Surrogate-model predictions

crystal, method, remark, work of separation per unit area [J/m^2]
rhombohedral Ga2O3(0001)/hexagonal SrCuAs(0001), estimated r²SCAN+rVV10, -, 1.65
Pm-3m LuMg(100) on P63/mmc CrSb(10-10), estimated r²SCAN+rVV10, -, 2.52
α-Al(100)/full-Heusler Co2FeAl(111), estimated r²SCAN+rVV10, -, 4.21
hexagonal NiSb(10-11)/fcc Cu(111), estimated r²SCAN+rVV10, -, 2.47
Fm-3m Co2FeAl(100) on Cmcm NiB(111), estimated r²SCAN+rVV10, -, 4.68
tetragonal NbPd3(001)/cubic Si(111), estimated r²SCAN+rVV10, this method failed a lab check: work of separation, 3.61
cubic TiC(100)/Cu3Au-type NbIr3(100), estimated r²SCAN+rVV10, -, 4.09
orthorhombic AlInN2(100) [wurtzite (11-20)]/cubic TiNiSn(110), estimated r²SCAN+rVV10, -, 2.48